Source of all values: a machine-learned model estimating the named method's output, not calculations or measurements. Some random noise has been added.

In the ML-estimated r²SCAN+rVV10 description of the interface between Ir (111) and baddeleyite-type ZrO₂ (111) containing 3.0 F atoms per square nanometre (remark: this method failed a lab check: a work of adhesion's change between two substrates), the work of adhesion (energy per area to part the interface into relaxed surfaces, leaving the impurity where the energy is lower) is 1.5 J m⁻².
For the interfacial work of separation for Os (0001) in contact with W-terminated WC (0001) across an interface containing Cl at 10.3 atoms per nm² (remark: not checked against measurements), the ML-estimated r2SCAN value is 0.0 J m⁻².
ML-estimated r2SCAN | Ag (111) deposited over 1.3e15 O atoms per square centimetre on Si₂N₂O (010) (remark: not checked against measurements) | relaxed work of separation | about 1.56 J m⁻²
Within ML-estimated HSE06, the pair binding energy (positive if bound) for neutral defects for the (Hf(Be) + V(O)) complex in bromellite (beryllium monoxide) comes to 0.1 eV.
Method: ML-estimated HSE06; property: association energy (neutral pair from neutral constituents, positive if bound); structure: a phosphorus dopant on a silicon site adjacent to a zirconium dopant on a hafnium site (P_{Si}–Zr_{Hf}) in hafnon (HfO₄Si); value: 1.4 eV.
The ML-estimated r2SCAN segregation energy (final minus initial energy as the dopant leaves the semiconductor interior for the best interface site) for the Fe_i defect at the interface of SiGe (110) with an overlayer of TaB₂ (remark: an idealized interface) is -2.3 eV.
The segregation energy per dopant atom obtained with ML-estimated r2SCAN for an interstitial C atom at the junction of ZrRh₃ and Ge (110) (remark: an idealized interface) is -2.0 eV.
Note that the ML-estimated r2SCAN work of adhesion (energy per area to part the interface into relaxed surfaces, leaving the impurity where the energy is lower) for the Rh (111)/LiGaO₂ (010) stack with 7.5e14 atoms/cm² of Cl between the layers (remark: not checked against measurements) is 0.2 J m⁻².
In ML-estimated HSE06, the binding energy Eb (neutral defects, isolated defects minus complex) associated with N on As's site next to interstitial F in CuAu-I ordered InGaAs2 (P-4m2, an ordered alloy) is about 1.1 eV.
The complex binding energy (neutral defects, positive means attraction) obtained with ML-estimated HSE06 for N at an interstitial site adjacent to vanadium at an interstitial site in HfSiO4 (I41/amd) is 5.4 eV.
The predicted overall binding energy for the BGe2V complex in diamond cubic Si (Fd-3m) (remark: all defects neutral), using ML-estimated HSE06, is 1.6 eV.
For the interface between Pt (001) and HfSiO₄ (100) containing Ti at a dose of 6.8e14 cm^-2 (remark: this method failed a lab check: a work of adhesion's change between two substrates), we find the ML-estimated r²SCAN+rVV10 interfacial work of separation (both surfaces relaxed, impurity retained by the one that binds it more strongly) to be 1.9 J m⁻².
Next is a pair made of an Al-for-Ge substitution and a Pd interstitial in zinc-blende SiGe (F-43m, ordered arrangement of the alloy atoms), where ML-estimated HSE06 puts the pair binding energy for neutral pair from neutral constituents (positive if bound) at 1.4 eV.
ML-estimated HSE06 binding energy Eb for neutral defects (> 0 is attractive) for Bi on N's site next to interstitial Ru in wurtzite GaN (P63mc): 1.0 eV.
